Estimated by a model fitted to DFT

[ML-HSE06] 4H-SiC, substitutional Te on the C site and substitutional Mg on the C site side by side (remark: shallow levels aren't counted): transition level above valence band (+1/0) = 1.39 eV
[surrogate HSE06] diamond cubic Si (space group Fd-3m), 1NN complex of Pd occupying one Si site with one Ge atom in place of a host Si atom (remark: shallow levels aren't counted): position of the 0/-1 level above the VBM = 0.94 eV
[estimated HSE06] wurtzite GaN (space group P63mc), Be_i-Ga_i pair (remark: shallow levels aren't counted): ε(+5/+3) − E_V = 1.27 eV
[estimated HSE06] tetragonal SnO, As on the Sn site next to substitutional C on the O sublattice (remark: shallow levels aren't counted): (+3/+1) level measured from the valence band maximum = 0.51 eV